Values estimated by a neural network for known or invented materials:

PaPd2S3 (space group P21, monoclinic); ML-r2SCAN meta-GGA; shear modulus G 30.0 GPa
La31Mg22Ga7Pt (space group Immm); ML-r2SCAN meta-GGA; shear modulus G 20.2 GPa
Li18Zn11Sn9AsHS39 (space group P1, triclinic); ML-r2SCAN meta-GGA; shear modulus G 18.9 GPa
Cu2AuAsS4 (space group I-42m, tetragonal); ML-r2SCAN+rVV10; shear modulus G 25.1 GPa
WRhPt (space group I4mm, tetragonal); ML-r2SCAN meta-GGA; shear modulus G 137 GPa
Ta7Mo (space group C2/m); ML-r2SCAN meta-GGA; shear modulus G 67 GPa
KRb3P4S12·4H2O (space group Imm2, orthorhombic); ML-r2SCAN+rVV10; shear modulus G 6.7 GPa
K8Ca3SnCl16 (space group C2/m, monoclinic); ML-r2SCAN+rVV10; shear modulus G 10.4 GPa
TaS3 (tantalum trisulfide) (space group P21/m, monoclinic); ML-r2SCAN+rVV10; shear modulus G 31.0 GPa
CaYMg2Ti3Rh5 (space group P4/mmm, tetragonal); ML-r2SCAN meta-GGA; shear modulus G 47.5 GPa
InGa3N4 (space group I-42m, tetragonal); ML-r2SCAN+rVV10; shear modulus G 94 GPa
Er2RhGa3 (space group Cm, monoclinic); ML-r2SCAN+rVV10; shear modulus G 45.0 GPa
MnN4H8Cl2 (bis(hydrazine)manganese(II) chloride) (space group C2/m, monoclinic); ML-r2SCAN+rVV10; shear modulus G 11.8 GPa
Ba2CdZnO2Te2 (space group P3m1, trigonal); ML-r2SCAN+rVV10; shear modulus G 21.9 GPa
HgAlTa2V2O8 (space group Imm2, orthorhombic); ML-r2SCAN+U; shear modulus G 69 GPa
C13H12Cl2N4OS (space group P-1, triclinic); ML-r2SCAN+rVV10; shear modulus G 5.4 GPa
Pb6GaSe2S3 (space group P-3m1); ML-r2SCAN+rVV10; shear modulus G 20.4 GPa
Ta2TeS2 (space group P21/m); ML-r2SCAN+rVV10; shear modulus G 45.8 GPa
Na3Li2Co3N3 (space group P-62m); ML-r2SCAN+rVV10; shear modulus G 29.6 GPa
Li3TbS3 (space group R-3, rhombohedral); ML-r2SCAN meta-GGA; shear modulus G 32.0 GPa
MoNi14Si (space group P4/mmm, tetragonal); ML-r2SCAN meta-GGA; shear modulus G 93 GPa
Sr3Lu6AuO3 (space group Pm-3m); ML-r2SCAN meta-GGA; shear modulus G 40.1 GPa
Na3Sr2TaO6 (space group Pnna, orthorhombic); ML-r2SCAN meta-GGA; shear modulus G 45.6 GPa
Zr4V3CrAs4 (space group Pm, monoclinic); ML-r2SCAN meta-GGA; shear modulus G 87 GPa